Compound, Functional, Remark, Formation energy per atom [eV/atom]
amorphous Hf-La-Si-Al-O (cation ratio Hf:La:Si:Al = 62:21:11:6), ML-r2SCAN+rVV10, a learned potential made the glass, -3.65